According to ML-r²SCAN with HSE06 band edges, a phosphorus vacancy in CuCa4P3 (space group P6_3/mmc) (in the growth regime where the defect forms most readily) (remark: further charges may be stable) has a formation energy with Fermi level in mid gap of 1.40 eV.
According to ML-r²SCAN with HSE06 band edges, substitutional lithium on the strontium site in ScCuSrSe3 (space group P2_1/m) (in the growth regime where the defect forms most readily) (remark: further charges may be stable) has a formation energy with Fermi level in mid gap of 0.15 eV.
At the ML-r²SCAN with HSE06 band edges level, Cr on Al's site in Al5As3S3 (space group Pmm2) (in the growth that favours it most) (remark: further charges may be stable) shows a formation energy with Fermi level in mid gap of 1.51 eV.
According to ML-r²SCAN+rVV10 with HSE06 band edges, Li on Cd's site in CdInPSe (space group R3m) (in the growth that favours it most) (remark: further charges may be stable) has a formation energy with Fermi level in mid gap of 0.72 eV.
According to ML-r²SCAN with HSE06 band edges, Ti on V's site in CaV2O6 (space group C2/m) (in the growth that favours it most) (remark: further charges may be stable) has a formation energy with Fermi level in mid gap of 2.00 eV.
According to an ML model of the study of a defect (r²SCAN, against HSE06's band edges), Fe on Al's site in Al2Se3 (space group Pnma) (remark: further charges may be stable) has a defect's formation energy in mid-gap, under the growth that favours it of 0.26 eV.
According to ML-r²SCAN+rVV10 with HSE06 band edges, Se vacancy in YTl3Se6 (space group P21/m) (in the growth that favours it most) (remark: further charges may be stable) has a formation energy with Fermi level in mid gap of 0.39 eV.
According to ML-r²SCAN+rVV10 with HSE06 band edges, a potassium vacancy in KSH (space group P2_1/m) (in the growth regime where the defect forms most readily) (remark: further charges may be stable) has a formation energy with Fermi level in mid gap of 0.45 eV.
At the ML model of the study of a defect (r²SCAN, against HSE06's band edges) level, interstitial H in Ba2GeP2 (space group P21/c) (remark: further charges may be stable) shows a defect's formation energy in mid-gap, under the growth that favours it of 1.03 eV.
According to ML-r²SCAN+rVV10 with HSE06 band edges, a selenium vacancy in CoRb2Se2 (space group Ibam) (in the growth regime where the defect forms most readily) (remark: further charges may be stable) has a formation energy with Fermi level in mid gap of 1.71 eV.
At the ML-r²SCAN with HSE06 band edges level, a copper-on-gallium antisite defect in ordered CuGa0.5Al0.5O2 (space group P-3m1) (in the growth regime where the defect forms most readily) (remark: further charges may be stable) shows a formation energy with Fermi level in mid gap of 0.22 eV.
According to an ML model of the study of a defect (r²SCAN, against HSE06's band edges), a hydrogen interstitial defect in ZnCu2SiS4 (space group I-4) (remark: further charges may be stable) has a defect's formation energy in mid-gap, under the growth that favours it of 2.01 eV.
At the ML model of the study of a defect (r²SCAN, against HSE06's band edges) level, substitutional carbon on the oxygen site in Al6Ba4O12Te (space group I-43m) (remark: further charges may be stable) shows a defect's formation energy in mid-gap, under the growth that favours it of 4.09 eV.
At the ML model of the study of a defect (r²SCAN, against HSE06's band edges) level, interstitial O in Tl3Sb3O11 (space group R-3) (remark: further charges may be stable) shows a defect's formation energy in mid-gap, under the growth that favours it of 1.96 eV.
At the ML-r²SCAN+rVV10 with HSE06 band edges level, N on O's site in V2O5 (space group Pmmn) (in the growth that favours it most) (remark: further charges may be stable) shows a formation energy with Fermi level in mid gap of 3.52 eV.
At the ML-r²SCAN with HSE06 band edges level, an oxygen interstitial in ScInO3 (space group P6_3/mmc) (in the growth regime where the defect forms most readily) (remark: further charges may be stable) shows a formation energy with Fermi level in mid gap of 2.66 eV.
According to an ML model of the study of a defect (r²SCAN, against HSE06's band edges), a hydrogen interstitial defect in BAs (space group P4_2/mnm) (remark: further charges may be stable) has a defect's formation energy in mid-gap, under the growth that favours it of 2.28 eV.
At the ML-r²SCAN with HSE06 band edges level, interstitial H in Ba3GeO (space group P21) (in the growth that favours it most) (remark: further charges may be stable) shows a formation energy with Fermi level in mid gap of 0.39 eV.
At the ML-r²SCAN with HSE06 band edges level, a hydrogen interstitial defect in W2O11P2 (space group Pnma) (in the growth regime where the defect forms most readily) (remark: further charges may be stable) shows a formation energy with Fermi level in mid gap of -0.83 eV.
At the ML-r²SCAN+rVV10 with HSE06 band edges level, substitutional nitrogen on the selenium site in Ba3P2Se8 (space group P2_1/c) (in the growth regime where the defect forms most readily) (remark: further charges may be stable) shows a formation energy with Fermi level in mid gap of 2.35 eV.
At the ML-r²SCAN+rVV10 with HSE06 band edges level, Te vacancy in Li2InGaTe4 (space group I-4) (in the growth that favours it most) (remark: further charges may be stable) shows a formation energy with Fermi level in mid gap of 1.79 eV.
At the ML-r²SCAN with HSE06 band edges level, substitutional aluminum on the beryllium site in ordered BeGe0.5Si0.5P2 (space group I-4) (in the growth regime where the defect forms most readily) (remark: further charges may be stable) shows a formation energy with Fermi level in mid gap of 0.09 eV.
According to ML-r²SCAN with HSE06 band edges, a bismuth interstitial in sillenite ZrBi12O20 (in the growth regime where the defect forms most readily) (remark: further charges may be stable) has a formation energy with Fermi level in mid gap of 2.01 eV.
According to ML-r²SCAN with HSE06 band edges, a bromine-on-rubidium antisite defect in SnRbBr2F (space group P2_1/m) (in the growth regime where the defect forms most readily) (remark: further charges may be stable) has a formation energy with Fermi level in mid gap of 1.49 eV.